Values estimated by a neural network.

Calculations on vanadium antimonide(010) in Cmcm, No. 63 with ML-DFT (r2SCAN) yield a workfunction of 4.80 eV.
With ML-DFT (r2SCAN), we obtain for Mo$_{2}$CH(01$\bar{1}$2) in P$\bar{3}$m1, No. 164 a workfunction of 4.22 eV.